Surrogate-model predictions.

With ML-r2SCAN+rVV10, we obtain for amorphous Al$_{0.9}$Nb$_{0.1}$O$_{1.6}$ (remark: a learned potential made the glass) a Young's modulus of elasticity of 157 GPa. Calculations on the Ti$_2$CCl$_2$/1L MoTe$_2$ junction with ML-r2SCAN+rVV10 with HSE06 band edges (remark: this method failed a lab check) yield an n-SBH of 0.96 eV.